Estimates for ideal, clean interfaces

ML-predicted r2SCAN+rVV10 predicts that Sb(0001) on SiC(11−20) (4H structure) (remark: this method failed its lab check) has a work of separation of 0.88 J/m².
ML-predicted r2SCAN+rVV10 gives a cubic PbSe(100)/orthorhombic Ba3P4(110) stack a work of separation of 0.67 J/m².
ML-predicted r2SCAN+rVV10 gives a tetragonal Pd4S(100)/tetragonal Ti3Ge(101) stack a work of separation of 4.56 J/m².
ML-predicted r2SCAN+rVV10 predicts that an orthorhombic FeSi2(010)/rhombohedral InBO3(10-14) stack has a work of separation of 1.15 J/m².
ML-predicted r2SCAN+rVV10 predicts that a cubic C(111)/tetragonal ScVO4(101) stack has a work of separation of 1.66 J/m².
ML-predicted r2SCAN+rVV10 predicts that a tetragonal Nb3Si2(100)/α-Al(111) stack has a work of separation of 3.3 J/m².
ML-predicted r2SCAN+rVV10 gives a cubic Pd3Sn(110)/cubic LaPt2(110) stack a work of separation of 3.56 J/m².
ML-predicted r2SCAN+rVV10 predicts that a C49 ZrSi2(010)/tetragonal Co2B(101) stack has a work of separation of 4.44 J/m².
ML-predicted r2SCAN+rVV10 predicts that a face-centered cubic Pt(110)/cubic FeSi(110) stack (remark: this method failed a lab check: work of separation) has a work of separation of 4.43 J/m².
ML-predicted r2SCAN+rVV10 gives a hexagonal YSi2(11-20)/tetragonal NbAs(101) stack a work of separation of 2.04 J/m².
ML-predicted r2SCAN+rVV10 predicts that a B2 SmRh(100)/tetragonal Hf3Te2(001) stack has a work of separation of 1.51 J/m².
ML-predicted r2SCAN+rVV10 predicts that P42/ncm AuI(001) on Fm-3m BaSe(100) has a work of separation of 0.28 J/m².
ML-predicted r2SCAN+rVV10 predicts that a rhombohedral MoB2(10-11)/hexagonal TiB2(10-11) stack has a work of separation of 4.61 J/m².
ML-predicted r2SCAN+rVV10 gives a zircon TbVO4(110)/cubic AgCl(110) stack a work of separation of 0.56 J/m².
ML-predicted r2SCAN+rVV10 predicts that a tetragonal TiAl(001)/cubic YIr2(100) stack has a work of separation of 4.86 J/m².
ML-predicted r2SCAN+rVV10 predicts that a β-Co(100)/wurtzite-stannite Cu2MgSiS4(010) stack (remark: this method failed a lab check: work of separation) has a work of separation of 1.46 J/m².
ML-predicted r2SCAN+rVV10 predicts that a tetragonal CdZnTe2(112) [zincblende (110)]/cubic PbTe(110) stack has a work of separation of 0.67 J/m².
ML-predicted r2SCAN+rVV10 predicts that a tetragonal CuInS2(110)/orthorhombic LaScO3(001) stack has a work of separation of 1.31 J/m².
ML-predicted r2SCAN+rVV10 gives I4/mmm NbPd3(001) on Cmcm YSi(111) a work of separation of 3.36 J/m².
ML-predicted r2SCAN+rVV10 predicts that a hexagonal La10Si8O3(10-10)/NaCl-type PaN(100) stack has a work of separation of 1.89 J/m².
ML-predicted r2SCAN+rVV10 gives a tetragonal Mn2Au(001)/cubic SrMg(100) stack a work of separation of 2.29 J/m².
ML-predicted r2SCAN+rVV10 predicts that P-3m1 TiSe2(0001) on I4/mmm PbF4(001) (remark: this method failed a lab check: work of separation) has a work of separation of 0.31 J/m².
ML-predicted r2SCAN+rVV10 gives Pnnm Zr2Se(010) on P-3m1 PtSe2(0001) a work of separation of 2.3 J/m².
ML-predicted r2SCAN+rVV10 predicts that a cubic Ar(111)/orthorhombic Ca3VN3(010) stack has a work of separation of 0.16 J/m².